ML estimates for materials that may not exist.

When Bi1 La1 O3 (Cc) is calculated with ML-DFT-HSE06, the estimated E_gap is 3.9 eV.
We ran ML-RPBE on a B1 C1 Ga7 Tc14 Y4(100) slab (I-4m2) and found that its E_ad of N using RPBE is -1.3 eV.
We ran ML-DFT-r2SCAN on Au3 Be1 Ni2 (Cmcm) and found that its plasma frequency ω_p is 4.6 eV.
When Cd20 H20 O8 Sb4 (P-1) is calculated with ML-r2SCAN+rVV10, the estimated E_gap is 0.3 eV.
When Cd2ZnTe3 (Cc) is calculated with ML-DFT-r2SCAN, the estimated E_gap is 1.3 eV.
When Ge in an interstitial position in ordered Mg0.2Zn0.8Se (I-4m2) is calculated with an ML model of the study of a defect (r2SCAN+rVV10, against HSE06's band edges) (remark: further charges may be stable), the E_form (mid-gap Fermi level, growth conditions favoring the defect) is 2.9 eV.
When melt-quenched amorphous Al30.1B6.6Y4.5O52.3N6.5 is calculated with ML-r2SCAN+rVV10 (remark: a learned potential made the glass), the Young's modulus is 138 GPa.
When an Ag4 S3 Sc1(110) slab (P4/mmm) is calculated with ML-DFT-r2SCAN, the γ_surf is 0.3 J m-2.